Estimated by a model fitted to DFT

Crystal & Theory & Remark & Result \\
\hline
film of Pt(100) (Fm-3m) on TiRu(110) (Pm-3m) & estimated r2SCAN+rVV10 & - & work per unit area to separate the interface into two free surfaces 5.52 J/m² \\
film of YSi(111) (Cmcm) on Zr₅Al₃C(10-10) (P6₃/mcm) & estimated r2SCAN+rVV10 & - & work per unit area to separate the interface into two free surfaces 2.49 J/m² \\
film of Er(10-10) (P6₃/mmc) on BeAl₂O₄(100) (Pnma) & estimated r2SCAN+rVV10 & this method failed a lab check: work of separation & work per unit area to separate the interface into two free surfaces 2.64 J/m² \\
I4/mmm Ca4Bi2O(001) on Fm-3m Cs2PtCl6(100) & estimated r2SCAN+rVV10 & - & work per unit area to separate the interface into two free surfaces 0.23 J/m² \\
TiN(001)/KBr(001) interface & estimated r2SCAN+rVV10 & this method failed a lab check: a work of adhesion's change between two substrates & reversible work per unit area to separate the interface into two free surfaces 0.34 J/m² \\
film of Ti₂GaN(0001) (P6₃/mmc) on TmTl(100) (Pm-3m) & estimated r2SCAN+rVV10 & - & work per unit area to separate the interface into two free surfaces 3.37 J/m² \\
Zn(0001) on Ti-ended PbTiO3(100) (tetragonal perovskite structure) & estimated r2SCAN+rVV10 & this method failed a lab check: a work of adhesion's change between two substrates & reversible work per unit area to separate the interface into two free surfaces 0.69 J/m² \\
film of Nb₅Se₄(100) (I4/m) on SrZrO₃(001) (Pnma) & estimated r2SCAN+rVV10 & this method failed a lab check: work of separation & work per unit area to separate the interface into two free surfaces 0.67 J/m² \\
film of ZnWO₄(010) (P2/c) on ScAlO₃(110) (Pnma) & estimated r2SCAN+rVV10 & - & work per unit area to separate the interface into two free surfaces 0.98 J/m² \\
film of GeTe(100) (Fm-3m) on NaMgAs(001) (P4/nmm) & estimated r2SCAN+rVV10 & - & work per unit area to separate the interface into two free surfaces 0.53 J/m² \\
film of Fe(110) (Im-3m) on Al₅C₃N(0001) (P6₃/mmc) & estimated r2SCAN+rVV10 & this method failed a lab check: work of separation & work per unit area to separate the interface into two free surfaces 1.8 J/m² \\
film of Co₂FeSi(111) (Fm-3m) on RbTbSe₂(10-14) (R-3m) & estimated r2SCAN+rVV10 & this method failed a lab check: work of separation & work per unit area to separate the interface into two free surfaces 1.44 J/m² \\
Fm-3m ThN(100) on P4/mmm BaNb4O6(001) & estimated r2SCAN+rVV10 & - & work per unit area to separate the interface into two free surfaces 2.18 J/m² \\
film of In(101) (I4/mmm) on FeAs₂(001) (Pnnm) & estimated r2SCAN+rVV10 & this method failed a lab check: work of separation & work per unit area to separate the interface into two free surfaces 1.7 J/m² \\
Ag(111)/corundum-structured In₂O₃(0001) interface & estimated r2SCAN+rVV10 & this method failed a lab check: a work of adhesion's change between two substrates & reversible work per unit area to separate the interface into two free surfaces 1.21 J/m² \\
film of LuRh₂(110) (Fd-3m) on Cr(100) (Im-3m) & estimated r2SCAN+rVV10 & - & work per unit area to separate the interface into two free surfaces 4.07 J/m² \\
film of Mg₃NF₃(100) (Pm-3m) on YF₃(010) (Pnma) & estimated r2SCAN+rVV10 & - & work per unit area to separate the interface into two free surfaces 0.63 J/m² \\
P6/mmm AlB2(10-12) on Pm-3m NiAl(110) & estimated r2SCAN+rVV10 & - & work per unit area to separate the interface into two free surfaces 2.68 J/m² \\
film of GeO₂(10-11) (P3₁21) on HfS₃(001) (P2₁/m) & estimated r2SCAN+rVV10 & - & work per unit area to separate the interface into two free surfaces 0.29 J/m² \\
film of V₃Si(111) (Pm-3n) on BP(111)B (F-43m) & estimated r2SCAN+rVV10 & this method failed a lab check: work of separation & work per unit area to separate the interface into two free surfaces 3.81 J/m² \\
film of MoTe₂(0001) (P6₃/mmc) on La₄O₄Se₃(110) (Amm2) & estimated r2SCAN+rVV10 & - & work per unit area to separate the interface into two free surfaces 0.41 J/m² \\
P42/mnm TaO2(110) on I4/mcm Mo2B(101) & estimated r2SCAN+rVV10 & - & work per unit area to separate the interface into two free surfaces 2.66 J/m² \\
film of PbF₂(110) (Fm-3m) on Cu₂CdGeSe₄(001) (I-42m) & estimated r2SCAN+rVV10 & - & work per unit area to separate the interface into two free surfaces 0.32 J/m² \\
film of MnPd(001) (P4/mmm) on Pt₂Si(112) (I4/mmm) & estimated r2SCAN+rVV10 & - & work per unit area to separate the interface into two free surfaces 3.46 J/m² \\